crystal & functional & remark & conduction band offset (second layer relative to the first layer) [eV] \\
\hline
GaSb/In$_{0.4375}$Ga$_{0.5625}$As$_{0.125}$Sb$_{0.875}$, (001) orientation, at the in-plane lattice constant of InAs & ML-HSE06+SOC & this method failed a lab check & -0.3 \\
CdTe/Zn$_{0.25}$Mg$_{0.75}$Te, (110) orientation, at the in-plane lattice constant of GaSb & ML-HSE06+SOC & this method failed a lab check & 0.8 \\
InAs$_{0.875}$P$_{0.125}$/GaP$_{0.0625}$Sb$_{0.9375}$, (001) orientation, at the in-plane lattice constant of AlSb & ML-HSE06+SOC & this method failed a lab check & 0.7 \\
In$_{0.25}$Ga$_{0.75}$As$_{0.75}$Sb$_{0.25}$/Zn$_{0.5}$Mg$_{0.5}$Se, (001) orientation, at the in-plane lattice constant of InP & ML-HSE06+SOC & this method failed a lab check & 0.6 \\